Learned estimates of DFT results (not simulated directly).

We ran ML-r2SCAN+rVV10 on amorphous Si30.3Ca8.1O47.4N14.2 (remark: a learned potential made the glass) and found that its average nearest-neighbor bond length is 1.881 Å.

We ran ML-r2SCAN+rVV10 on amorphous Al60Sr32Si8 oxide (remark: a learned potential made the glass) and found that its average nearest-neighbor bond length is 2.123 Å.

We ran ML-r2SCAN+rVV10 on amorphous Ge15.3Sc11.3Zr9.2Si4.4O29.9N29.9 (remark: a learned potential made the glass) and found that its average nearest-neighbor bond length is 2.033 Å.

When amorphous tungsten-hydrogen (88 at.% W and 12 at.% H, ρ = 3.464 g/cm³) is calculated with ML-r2SCAN+rVV10 (remark: a learned potential made the glass), the average nearest-neighbor bond length is 2.199 Å.